Learned estimates of DFT results:

ML-r2SCAN+rVV10 predicts that amorphous Zr36Ta34Lu20Hf10 oxide (remark: a learned potential made the glass) has a density of 7.54 g/cm³.
ML-r2SCAN+rVV10 predicts that a-ZnO-Ga₂O₃ (molar ratio 93.6:6.4) (remark: a learned potential made the glass) has a density of 5.44 g/cm³.